Machine-learning estimates (not calculations):

compound & space group & theory & static permittivity \\
\hline
C$_{13}$H$_{12}$ClNO & P2$_1$, #4 & ML-r2SCAN meta-GGA & 3.85 \\